Estimates for ideal, clean interfaces

crystal	theory	remark	work of separation W_sep [J m-2]
D03-ordered Fe3Al (100) grown on tetragonal SrNb4O6 (001)	estimated r2SCAN+rVV10	-	2.78
TaN (11-20) (P-6m2) grown on trigonal MgAl2C2 (0001)	estimated r2SCAN+rVV10	this method failed a lab check: work of separation	2.95
cubic Ge (100) grown on orthorhombic ScAlO3 (100)	estimated r2SCAN+rVV10	-	1.1
GdFeO3-type SrRuO3 (010) grown on monoclinic NdS2 (100)	estimated r2SCAN+rVV10	this method failed a lab check: work of separation	2.51
orthorhombic WP2 (010) grown on rhombohedral PdCoO2 (01-12)	estimated r2SCAN+rVV10	-	1.29
Fm-3m Pt(100) on Pnnm NiSb2(010)	estimated r2SCAN+rVV10	-	2.92
P42/nmc ZrO2(101) on I41/amd GdVO4(100)	estimated r2SCAN+rVV10	-	1.37
monoclinic Ba2ZnO3 (001) grown on cubic CrN (100)	estimated r2SCAN+rVV10	-	1.54